Within ML-r²SCAN+SOC, CsPO2Br2 (space group Pnma) is found to have a spin splitting of the valence band of 0.00 meV.